Estimates, from a fitted model

Columns: ML-estimated total thermal conductivity [W m⁻¹ K⁻¹]; ML-estimated shear modulus [GPa]; ML-estimated compression modulus [GPa]; ML-estimated formation enthalpy [eV per atom]; ML-estimated mean atomic volume [Å³/atom]
K1 Se6 Si3 is 1.19, 10.1, 19.2, -0.76, 27.0
Mo0.48V0.52Se2 is 5.4, 27.7, 50, -0.74, 19.79
Ge2 Ir1 is 18.0, 41.8, 166, -0.29, 16.71
Cr1 Ge1 Se3 is 2.78, 21.8, 41.0, -0.54, 22.2
O3 Si1 Tl2 is 1.67, 15.9, 30.9, -1.92, 18.42
Pr2H2CO2 is 2.09, 37.8, 79, -1.99, 13.22
SiO0.1C0.9 is 72, 160, 204, -0.48, 10.70
hexagonal Cs1 Pr1 Se2 (P6_3/mmc) is 1.44, 20.4, 35.3, -1.99, 34.5
triclinic Fe1 Te2 Tl1 (P-1) is 1.23, 12.1, 23.8, -0.23, 28.8
Fe1.92Cd0.08GeO4 is 3.79, 55, 160, -1.71, 10.85
SrMnBiS3F is 0.92, 27.0, 50.0, -1.60, 21.7
Mn6ZrS17Ga6 is 1.91, 24.5, 50, -1.05, 20.3
orthorhombic Cl1 Cr1 Te1 (Pmmn) is 3.43, 16.5, 20.9, -0.85, 24.6
Hf1 Ni1 O1 is 10.8, 93, 195, -1.87, 12.24
As4 In10 S9 Se1 Zn1 is 2.18, 19.7, 42.0, -0.61, 25.6
K9BiSe6 is 0.74, 9.3, 18.9, -1.18, 34.0